{"formula": "FeTaVO6", "sg": "No. 102", "xc": "ML-r2SCAN+U", "mean electron effective mass [electron masses]": 5.9}
{"formula": "Zr6NbAl5(10-2) surface", "sg": "No. 10", "xc": "ML-PBEsol", "work function [eV]": 3.98}